formula	symmetry	method	interband ε2 (0.75 eV)
Li5Al3Au2	Cmcm	ML-r2SCAN meta-GGA	45.3
Y5IrAg4	P4/mmm	ML-r2SCAN meta-GGA	37.7
ScAu2Si	P63/mmc	ML-r2SCAN meta-GGA	23.0
CaIr2	P6/mmm	ML-r2SCAN meta-GGA	20.9
Cu3SiTe4	I-42m	ML-r²SCAN+rVV10	7.7
Ca6Ag5Al	Immm	ML-r2SCAN meta-GGA	26.7
Ca3NiBi4	Immm	ML-r2SCAN meta-GGA	28.6
Mn9RuSn2	P-3m1	ML-r2SCAN meta-GGA	43.6